## Mg12NiPt2Au [I4mm]
ML-r2SCAN results
interband ε2 (1 eV): 33

## Li2ThF6 [P321]
ML-r2SCAN results
largest harvesting figure: 2.1 GPa